Surrogate-model predictions

| formula | method | remark | interfacial work of separation [J m-2] |
|---|---|---|---|
| Pm-3m BaNbO3(100) on Fm-3m LaH2(111) | estimated r²SCAN+rVV10 | - | 1.46 |
| hexagonal Zn(0001) covered by cubic YMg(110) | estimated r²SCAN+rVV10 | - | 2.01 |
| cubic InP(110) covered by hexagonal ThNi2(0001) | estimated r²SCAN+rVV10 | this method failed a lab check: work of separation | 3.1 |
| tetragonal CuAl2(110) covered by cubic Co(100) | estimated r²SCAN+rVV10 | - | 4 |
| hexagonal ZrB2(0001) covered by tetragonal Zr2Ni(110) | estimated r²SCAN+rVV10 | - | 7.36 |
| tetragonal K2PdCl4(100) covered by orthorhombic Ag2BaSnSe4(010) | estimated r²SCAN+rVV10 | - | 0.2 |
| I4/m Zr5Te4(110) on P4/nmm BiOF(001) | estimated r²SCAN+rVV10 | this method failed a lab check: work of separation | 0.81 |
| Fe(110)/MgTiO3(0001) | estimated r²SCAN+rVV10 | this method failed a lab check: a work of adhesion's change between two substrates | 0.99 |